Surrogate-model predictions

At the ML-estimated r²SCAN+rVV10 level, a Ti<sub>3</sub>Ge(110)/β-W(100) stack shows a work of separation of 5.2 J/m². At the ML-estimated r²SCAN+rVV10 level, an AlGaN<sub>2</sub>(010) [wurtzite (10-10)]/hexagonal MoTe<sub>2</sub>(0001) stack shows a work of separation of 0.5 J/m². According to ML-estimated r²SCAN+rVV10, a Co<sub>2</sub>FeAl(110)/Pd<sub>5</sub>B<sub>2</sub>(100) stack has a work of separation of 3.6 J/m². According to ML-estimated r²SCAN+rVV10, a CoSn(20-21)/Hf(10-11) stack has a work of separation of 3.5 J/m². At the ML-estimated r²SCAN+rVV10 level, an Au(111)/ScAuSn(110) stack (remark: this method failed a lab check: work of separation) shows a work of separation of 2.5 J/m². According to ML-estimated r²SCAN+rVV10, a TaSb<sub>2</sub>(10-1)/ScS(100) stack has a work of separation of 1.1 J/m². At the ML-estimated r²SCAN+rVV10 level, a CuAu(001)/ZrH<sub>2</sub>(101) stack shows a work of separation of 2.7 J/m². According to ML-estimated r²SCAN+rVV10, a RuAl<sub>2</sub>(101)/TlAgTe(100) stack has a work of separation of 1.1 J/m². According to ML-estimated r²SCAN+rVV10, a Ni<sub>3</sub>Sn<sub>4</sub>(100)/CaZn<sub>2</sub>P<sub>2</sub>(0001) stack (remark: this method failed a lab check: work of separation) has a work of separation of 1.7 J/m². According to ML-estimated r²SCAN+rVV10, a HfSi<sub>2</sub>(021)/MoO<sub>3</sub>(100) stack (remark: this method failed a lab check: work of separation) has a work of separation of 1.9 J/m². At the ML-estimated r²SCAN+rVV10 level, a bcc W(110)/ZrS<sub>3</sub>(001) stack (remark: this method failed a lab check: work of separation) shows a work of separation of 2.3 J/m². At the ML-estimated r²SCAN+rVV10 level, a CrO<sub>2</sub>(110)/Y<sub>2</sub>C(0001) stack shows a work of separation of 4.8 J/m². At the ML-estimated r²SCAN+rVV10 level, a Co<sub>2</sub>MnSi(110)/TiO(20-1) stack shows a work of separation of 2.9 J/m². According to ML-estimated r²SCAN+rVV10, a Bi(0001)/GaAs(110) stack (remark: this method failed a lab check: work of separation) has a work of separation of 0.4 J/m². At the ML-estimated r²SCAN+rVV10 level, a TiAl<sub>3</sub>(001)/Pd<sub>3</sub>Te<sub>2</sub>(010) stack shows a work of separation of 3.3 J/m². At the ML-estimated r²SCAN+rVV10 level, Re(0001) on AlPO4(10−12) (berlinite structure) (remark: this method failed a lab check: a work of adhesion's change between two substrates) shows a work of separation of 1 J/m². At the ML-estimated r²SCAN+rVV10 level, a Ni<sub>2</sub>Si(001)/Ba<sub>3</sub>W<sub>2</sub>O<sub>9</sub>(01-12) stack (remark: this method failed a lab check: work of separation) shows a work of separation of 1 J/m². At the ML-estimated r²SCAN+rVV10 level, an In(001)/FeSe<sub>2</sub>(001) stack (remark: this method failed a lab check: work of separation) shows a work of separation of 1.3 J/m². According to ML-estimated r²SCAN+rVV10, R-3c Cr2O3(0001) on R-3m GeSb2Te4(0001) has a work of separation of 0.5 J/m². At the ML-estimated r²SCAN+rVV10 level, a VTc(100)/NiAs(10-10) stack shows a work of separation of 3.9 J/m². According to ML-estimated r²SCAN+rVV10, a Fe<sub>3</sub>Al(110)/CuTe(001) stack has a work of separation of 1.3 J/m². According to ML-estimated r²SCAN+rVV10, a TmMg(110)/Dy(10-10) stack has a work of separation of 1.9 J/m². At the ML-estimated r²SCAN+rVV10 level, a TbMg(110)/Fe<sub>3</sub>Al<sub>2</sub>Si<sub>4</sub>(021) stack shows a work of separation of 2.7 J/m². According to ML-estimated r²SCAN+rVV10, a Bi<sub>2</sub>GeTe<sub>4</sub>(0001)/PbTi<sub>3</sub>O<sub>7</sub>(100) stack has a work of separation of 0.3 J/m².